According to ML-r2SCAN+rVV10, a-Ag37Pb24Se23Zr16 (remark: a learned potential made the glass) has a gravimetric density of 8.4 g/cc. At the ML-HSE06 level, a Cu-on-Ca antisite defect (Cu_{Ca}) in cuprorivaite (Egyptian blue) (remark: further charges may be stable) shows a (0/-) defect level above the top of the valence band of 3.1 eV.